These calculated values have been blurred a little, so none is exact.

In this work, the lowest calculated energy vs. the NN pair (charge 0, separation 5.67 Å) for the complex formed by a C dopant on an As site and a Se dopant on an As site in zinc-blende GaAs (No. 216) at the approximate r²SCAN level is -0.1 eV.
What does approximate r²SCAN give for the interface segregation energy E_seg with respect to bulk Si of substitutional Ge on the Si site at the GaP/Si(001) interface (areal density 0.84 × 10¹⁴ cm⁻²)? 0.0 eV.
In this work, the E(0/+) - E_VBM for the complex formed by a C dopant on an O site and a Ti dopant on an Al site in alpha-Al2O3 at the approximate r²SCAN level is about 1.8 eV.
Entry for the complex formed by a C dopant on an Al site and an Al-site vacancy in α-Al2O3 (No. 167): approximate HSE06 E(2+/3+) - E_VBM = -0.17 eV.
The approximate r2SCAN (VASP, relaxed, k points: 4, spin orbit: False) segregation energy relative to the bulk for P substituting for Si in plane 5 (site 1, 4 Si neighbors) at the a-Hf0.50Si0.50/Si interface, sample 2 is 0.00 eV.
Our approximate HSE06 estimate of the impurity segregation energy (interface minus bulk GaAs) for Al- or Ga-site Cd at the Al0.25Ga0.75As-on-GaAs(001) interface (areal density 1.56 × 10¹⁴ cm⁻²) is 0.06 eV.
The approximate r²SCAN value of the GB segregation energy at the energetically preferred site for potassium in hexagonal close-packed cobalt at 800 K is -1.42 eV.
In approximate HSE06 + spin-orbit coupling, the VBO (In0.5Ga0.5As − InAs0.5P0.5) associated with Ga0.5In0.5As/InP0.5As0.5 on InP(001) is 0.09 eV.
In approximate r2SCAN+rVV10 with HSE06 band edges, the p-type SBH associated with a ZrRu (110) contact on cubic LaAlO3 (110) (remark: this method failed a lab check: a barrier's change between two metals on one substrate) is 3.8 eV.
